Estimated by a model fitted to DFT

Ru7B3(0001)/La3TaO7(110) interface by ML-r²SCAN+rVV10 (remark: this method failed a lab check: work of separation) -> work per unit area to separate the interface into two free surfaces 2.24 J/m^2
cubic GeTe(111)/V2MoO8(010) interface by ML-r²SCAN+rVV10 -> work per unit area to separate the interface into two free surfaces 1.3 J/m^2
Fm-3m YH2(111) on Fd-3m LaMg2(100) by ML-r²SCAN+rVV10 -> work per unit area to separate the interface into two free surfaces 1.26 J/m^2
Os(10-10)/PtCoO2(0001) interface by ML-r²SCAN+rVV10 -> work per unit area to separate the interface into two free surfaces 6.18 J/m^2
Fe(110)/Sr2NBr(10-14) interface by ML-r²SCAN+rVV10 (remark: this method failed a lab check: work of separation) -> work per unit area to separate the interface into two free surfaces 0.9 J/m^2
CaCd2P2(0001)/hexagonal Si3N4(10-10) interface by ML-r²SCAN+rVV10 -> work per unit area to separate the interface into two free surfaces 1.7 J/m^2
ThN(100)/Zr5Al3C(10-10) interface by ML-r²SCAN+rVV10 -> work per unit area to separate the interface into two free surfaces 2.02 J/m^2
FeNi3(111)/Si(111) interface by ML-r²SCAN+rVV10 (remark: this method failed a lab check: work of separation) -> work per unit area to separate the interface into two free surfaces 3.52 J/m^2